Estimates from a network trained on simulations (not calculations)

Mn2PdAl [I4/mmm]
functional: ML-r2SCAN
plasma frequency: 3.72 eV

NiY2Pr [R3m, rhombohedral]
functional: ML-r2SCAN
plasma frequency: 2.35 eV

Ni13Yb3B2 [P6/mmm, hexagonal]
functional: ML-r2SCAN
plasma frequency: 2.33 eV

CdCo2NbP3 [P4/nmm, tetragonal]
functional: ML-r²SCAN+rVV10
plasma frequency: 3.47 eV

LaScGe [Cmcm, orthorhombic]
functional: ML-r2SCAN
plasma frequency: 2.26 eV

MgSrBa [I4mm, tetragonal]
functional: ML-r2SCAN
plasma frequency: 2.92 eV

IrFeLaSi2 [I-4m2, tetragonal]
functional: ML-r2SCAN
plasma frequency: 2.34 eV

Ga3NiO3 [P321, trigonal]
functional: ML-r2SCAN
plasma frequency: 2.76 eV

La6AgSn [I4/mmm]
functional: ML-r2SCAN
plasma frequency: 2.55 eV

YbEuGe2Pt2 [Imm2, orthorhombic]
functional: ML-r2SCAN
plasma frequency: 2.57 eV

Pt12Re9Zn5Zr4La [P4/mmm, tetragonal]
functional: ML-r2SCAN
plasma frequency: 2.86 eV

RuNiV2 [P4/mmm, tetragonal]
functional: ML-r2SCAN
plasma frequency: 4.74 eV

Zr12TiSi3 [P4/mmm]
functional: ML-r2SCAN
plasma frequency: 2.90 eV

Zn10Pd3 [I-42m, tetragonal]
functional: ML-r2SCAN
plasma frequency: 5.07 eV

Zr4SnC2 [Cmcm]
functional: ML-r2SCAN
plasma frequency: 3.27 eV

Hf3SiC [Cmcm, orthorhombic]
functional: ML-r2SCAN
plasma frequency: 4.02 eV